Approximate values from a learned model for possibly hypothetical materials.

| compound | space group | functional | density [g/cc] |
|---|---|---|---|
| K2ZnTe2 | Ibam | ML-r²SCAN | 3.72 |
| SrCr2O4 | P21/m | ML-r2SCAN+U | 4.98 |